Within an ML model of a learned potential, melt-quenched amorphous 34.1Al2O3–37.4SiO2–16.3Y2O3–12.2Ta2O5 (mol%) is found to have a density of 4.15 g/cm³.

melt-quenched amorphous Ge43As57 was studied in an ML model of a learned potential, where its density equals 4.82 g/cm³.

Within an ML model of a learned potential, amorphous Se74Mg26 oxynitride with 35% N is found to have a density of 3.72 g/cm³.

Within an ML model of a learned potential, melt-quenched amorphous Ga25Sb21Si8Te46 is found to have a density of 5.25 g/cm³.

melt-quenched amorphous Sb29Ge17Si18Te36 was studied in an ML model of a learned potential, where its density equals 5.16 g/cm³.

melt-quenched amorphous Si0.56Al0.4Ta0.04O0.987N0.555 was studied in an ML model of a learned potential, where its density equals 3.05 g/cm³.

melt-quenched amorphous 65Al2O3–17Y2O3–18Ta2O5 (mol%) was studied in an ML model of a learned potential, where its density equals 4.61 g/cm³.

Within an ML model of a learned potential, melt-quenched amorphous Mg0.59Ga0.41O0.654N0.368 is found to have a density of 3.55 g/cm³.

Within an ML model of a learned potential, amorphous Si72Mg28 oxynitride with 8% N is found to have a density of 2.47 g/cm³.

Within an ML model of a learned potential, melt-quenched amorphous 95.8GeO2–4.2Ta2O5 (mol%) is found to have a density of 3.47 g/cm³.

Within an ML model of a learned potential, melt-quenched amorphous Si0.89La0.07Ta0.04O1.395N0.393 is found to have a density of 2.99 g/cm³.

Within an ML model of a learned potential, melt-quenched amorphous Sb9Ge12Te68Se11 is found to have a density of 5.48 g/cm³.

Within an ML model of a learned potential, melt-quenched amorphous Ge21Mg12Ga6Se61 is found to have a density of 4.11 g/cm³.

amorphous Si58Al29Y13 oxynitride with 38% N was studied in an ML model of a learned potential, where its density equals 3.15 g/cm³.

amorphous Si50Sr31Ta19 oxide was studied in an ML model of a learned potential, where its density equals 4.16 g/cm³.

Within an ML model of a learned potential, melt-quenched amorphous Sc0.53Si0.47O1.262N0.315 is found to have a density of 3.22 g/cm³.